ML-r2SCAN+rVV10 predicts that a GeS(100) (Pnma)/SiO2(001) (P43212) stack (remark: this method failed a lab check) has a work of separation of 1.01 J/m².